# Surrogate-model predictions for materials that may not exist (not simulated directly)

With ML-r²SCAN+rVV10, we obtain for Cs2PdIBr5 [I4mm] an E_CB2 − E_CB1 of 0.93 eV.
With ML-r²SCAN, we obtain for Fr2Sb4O11 [C2/m] an E_CB2 − E_CB1 of 2.38 eV.
With ML-r²SCAN, we obtain for K2CaGeO4 [I-4] an E_CB2 − E_CB1 of 3.17 eV.
Calculations on BaIn4Sb2O12 [P21] with ML-r²SCAN yield an E_CB2 − E_CB1 of 2.17 eV.
With ML-r²SCAN+rVV10, we obtain for AuSiS2 [Ibam] an E_CB2 − E_CB1 of 0.77 eV.
With ML-r²SCAN, we obtain for Rb2K2Sb2Se5 [Cm] an E_CB2 − E_CB1 of 0.28 eV.
With ML-r²SCAN+rVV10, we obtain for Cs3Mg3GeP3S15 [P-1] an E_CB2 − E_CB1 of 0.11 eV.
With ML-r²SCAN, we obtain for Na3NdBi2O6 [P-3m1] an E_CB2 − E_CB1 of 0.96 eV.
Calculations on Ho3GaO6 [Cmc21] with ML-r²SCAN yield an E_CB2 − E_CB1 of 1.21 eV.
With ML-r²SCAN, we obtain for Sr5Cu2P8 [P1] an E_CB2 − E_CB1 of 0.26 eV.
Calculations on Zn2PdCl4 [I4/m] with ML-r²SCAN yield an E_CB2 − E_CB1 of 2.12 eV.
With ML-r²SCAN+rVV10, we obtain for SrAlB3O6F2 [Fm-3m] an E_CB2 − E_CB1 of 0.87 eV.
With ML-r²SCAN, we obtain for double perovskite Ba2YNbO6 an E_CB2 − E_CB1 of 0.00 eV.
Calculations on Ca2MgSb2CO10 [P21/c] with ML-r²SCAN yield an E_CB2 − E_CB1 of 0.58 eV.
Calculations on K8As2Se [Immm] with ML-r²SCAN+rVV10 yield an E_CB2 − E_CB1 of 1.39 eV.
Calculations on Cs3GeS3 [C2/m] with ML-r²SCAN+rVV10 yield an E_CB2 − E_CB1 of 0.41 eV.